Estimated by a model fitted to DFT

[estimated DFT-HSE06] AlN, W–Ge complex (W(Al)–Ge(Al)): binding energy (Ge(Al)^-1 + W(Al)^-1 -> (Ge(Al)-W(Al))^-2, positive = bound) = 0.6 eV
[surrogate DFT-HSE06] C in Fd-3m, interstitial Co next to interstitial Ni: binding energy (Co(i)^0 + Ni(i)^0 -> (Co(i)-Ni(i))^0, positive = bound) = 1.67 eV
[ML-estimated DFT-HSE06] monoclinic HfO2 in P21/c, Fe on Hf's site next to Sr on Hf's site: binding energy (Fe(Hf)^-1 + Sr(Hf)^-2 -> (Fe(Hf)-Sr(Hf))^-3, positive = bound) = -0.13 eV
[estimated DFT-HSE06] alpha-quartz GeO2 in P3121, Cl on O's site next to Ga on O's site: binding energy (neutral defects, positive = bound) = 2.87 eV
[ML-DFT-HSE06] ordered Hf0.5Zr0.5O2 in Pc, Na–Mg complex (Na(Zr)–Mg(Zr)), an ordered alloy: binding energy (Mg(Zr)^-2 + Na(Zr)^-3 -> (Mg(Zr)-Na(Zr))^-5, positive = bound) = -0.77 eV
[ML-DFT-HSE06] monoclinic ZrO2 in P2_1/c, W–P complex (W(Zr)–P(O)): binding energy (P(O)^+5 + W(Zr)^+2 -> (P(O)-W(Zr))^+7, positive = bound) = -1.21 eV
[ML-predicted DFT-HSE06] theta-Al2O3 in C2/m, As on Al's site next to Cu on Al's site: binding energy (As(Al)^+2 + Cu(Al)^-1 -> (As(Al)-Cu(Al))^+1, positive = bound) = 1.17 eV
[ML-DFT-HSE06] anatase TiO2, N–C complex (N(i)–C(O)): binding energy (C(O)^+4 + N(i)^-1 -> (C(O)-N(i))^+3, positive = bound) = 2.17 eV
[ML-DFT-HSE06] h-BN in P63/mmc, Si on B's site next to interstitial Na: binding energy (Fermi level in the middle of the gap, positive = bound) = -0.06 eV
[ML-predicted DFT-HSE06] ZnO, S–Hf complex (S(O)–Hf(Zn)): binding energy (Hf(Zn)^+2 + S(O)^0 -> (Hf(Zn)-S(O))^+2, positive = bound) = -0.25 eV
[ML-predicted DFT-HSE06] zinc-blende ZnS, Na–Al complex (Na(i)–Al(Zn)): binding energy (Al(Zn)^+1 + Na(i)^+1 + 2 e⁻ -> (Al(Zn)-Na(i))^0, positive = bound) = -0.3 eV
[ML-predicted DFT-HSE06] zincblende AlAs, complex formed by C substituting for As and Br substituting for As: binding energy (Br(As)^+1 + C(As)^-1 -> (Br(As)-C(As))^0, positive = bound) = 0.49 eV
[surrogate DFT-HSE06] α-SnO in P4/nmm, Ga on Sn's site next to Si on Sn's site: binding energy (Ga(Sn)^+1 + Si(Sn)^0 -> (Ga(Sn)-Si(Sn))^+1, positive = bound) = 0.15 eV
[surrogate DFT-HSE06] β-Ga2O3 in C2/m, Na–Hf complex (Na(Ga)–Hf(Ga)): binding energy (Hf(Ga)^+1 + Na(Ga)^-2 -> (Hf(Ga)-Na(Ga))^-1, positive = bound) = 1.02 eV
[ML-DFT-HSE06] Ge, O–Li complex (O(i)–Li(i)): binding energy (Li(i)^+1 + O(i)^0 -> (Li(i)-O(i))^+1, positive = bound) = 0.38 eV
[estimated DFT-HSE06] wurtzite BeO in P6_3mc, In–Hf complex (In(Be)–Hf(Be)): binding energy (Hf(Be)^0 + In(Be)^-1 -> (Hf(Be)-In(Be))^-1, positive = bound) = 1.75 eV
[ML-DFT-HSE06] zinc-blende SiC, S–Ba complex (S(C)–Ba(Si)): binding energy (neutral defects, positive = bound) = 4.07 eV
[ML-estimated DFT-HSE06] hexagonal La2O3, vacancy–Nb complex (v(La)–Nb(La)): binding energy (Nb(La)^+2 + v(La)^-3 -> (Nb(La)-v(La))^-1, positive = bound) = 1.18 eV
[ML-predicted DFT-HSE06] diamond cubic Si in Fd-3m, interstitial C next to interstitial Cu: binding energy (C(i)^0 + Cu(i)^+1 -> (C(i)-Cu(i))^+1, positive = bound) = 0.81 eV
[surrogate DFT-HSE06] molybdenite (MoS2) in P6_3/mmc, vacancy–Zn complex (v(S)–Zn(Mo)): binding energy (Fermi level at the conduction band minimum, positive = bound) = 0.01 eV
[surrogate DFT-HSE06] zircon (ZrSiO4), Y–B complex (Y(Si)–B(Zr)): binding energy (neutral defects, positive = bound) = 2.13 eV
[surrogate DFT-HSE06] GaP, Ti–Se complex (Ti(Ga)–Se(P)): binding energy (Se(P)^+1 + Ti(Ga)^-1 -> (Se(P)-Ti(Ga))^0, positive = bound) = 0.81 eV
[ML-predicted DFT-HSE06] GaAs, Be–As complex (Be(i)–As(Ga)): binding energy (Fermi level in the middle of the gap, positive = bound) = 0.64 eV
[ML-predicted DFT-HSE06] tetragonal SrTiO3 in I4/mcm, Br on O's site next to Mg on Sr's site: binding energy (Br(O)^+1 + Mg(Sr)^0 -> (Br(O)-Mg(Sr))^+1, positive = bound) = 0.36 eV
[ML-estimated DFT-HSE06] rhombohedral perovskite AlLaO3, Li–Hf complex (Li(La)–Hf(Al)): binding energy (Fermi level at the conduction band minimum, positive = bound) = 0.66 eV
[ML-DFT-HSE06] GaN, Cl–S complex (Cl(i)–S(N)): binding energy (S(N)^+1 + Cl(i)^+1 -> (S(N)-Cl(i))^+2, positive = bound) = -0.6 eV
[estimated DFT-HSE06] cubic BAs in F-43m, Ba on B's site next to a vacancy of B: binding energy (Fermi level in the middle of the gap, positive = bound) = 2.03 eV
[ML-DFT-HSE06] ZnSe, Si–In complex (Si(Zn)–In(Zn)): binding energy (In(Zn)^+1 + Si(Zn)^0 -> (In(Zn)-Si(Zn))^+1, positive = bound) = 0.3 eV
[ML-predicted DFT-HSE06] alpha-quartz SiO2 in P3_221, Hf–As complex (Hf(Si)–As(O)): binding energy (As(O)^0 + Hf(Si)^0 -> (As(O)-Hf(Si))^0, positive = bound) = 0.4 eV
[ML-DFT-HSE06] β-Si3N4, K–Re complex (K(i)–Re(Si)): binding energy (Re(Si)^-1 + K(i)^-1 -> (Re(Si)-K(i))^-2, positive = bound) = 1.85 eV
[estimated DFT-HSE06] zinc-blende GaSb in F-43m, interstitial F next to interstitial Li: binding energy (neutral defects, positive = bound) = 1.22 eV
[ML-estimated DFT-HSE06] ceria (CeO2) in Fm-3m, no. 225, complex formed by P incorporated on the O sublattice and Ag incorporated on the Ce sublattice: binding energy (Ag(Ce)^-1 + P(O)^+7 -> (Ag(Ce)-P(O))^+6, positive = bound) = 2.65 eV